Surrogate-model predictions

Crystal	Space group	Case	Theory	Result
ZrO2	-	K_int [+1], tetragonal	ML-predicted HSE06	activation energy for migration 1.46 eV
β-Ga2O3	-	interstitial Nb atom in the +5 charge state	ML-estimated r2SCAN	long-range migration barrier 1.61 eV
InGaAs2	P-4m2	interstitial Ba diffusion, ordered zinc-blende, charge +2	estimated r2SCAN	diffusion barrier 1.24 eV
cuprite Cu$_2$O	-	diffusion of interstitial vanadium, q=+2	surrogate r2SCAN	migration barrier 0.58 eV
HfO2	Pca21	N migration by the interstitial mechanism, polar orthorhombic, charge +3	ML-HSE06	energy barrier for diffusion (excluding formation) 0.95 eV
ZnO	P63mc	F atom at an interstitial site in charge state +1, wurtzite	surrogate r2SCAN	migration barrier 1.37 eV
GaAs	-	Cl_As–V_As pair, q = -1, zinc-blende	estimated r2SCAN	migration enthalpy 2.76 eV
zinc-blende GaSb	-	vacancy-mediated Mo_Ga (V_Ga partner) in the +1 charge state	ML-r2SCAN	diffusion barrier 1.74 eV
zinc-blende ZnS	-	Co(i) in the 0 charge state	ML-estimated r2SCAN	activation energy for migration 0.41 eV
zinc-blende InP	-	+1 state of Pd in interstitial configuration	ML-predicted r2SCAN	activation energy for migration 0.48 eV
bixbyite Y2O3	-	0 state of Ar atom at an interstitial site	ML-r2SCAN	activation energy for migration 1.01 eV
CdTe	-	Co interstitial with charge +3, zinc-blende	ML-predicted HSE06	migration energy 0.85 eV
zinc-blende ZnTe	-	interstitial In in the +1 charge state	estimated r2SCAN	energy barrier for diffusion (excluding formation) 1.04 eV
TiO2	-	I(O) diffusing via V(O) [+3], rutile	surrogate HSE06	diffusion barrier 2.22 eV
Al2O3	R-3c	+3 state of interstitially diffusing Au, corundum	ML-predicted r2SCAN	hopping barrier for long-range diffusion 3.01 eV
wurtzite GaN	-	-1 state of As_N–V_N pair	ML-predicted HSE06	migration barrier 4.51 eV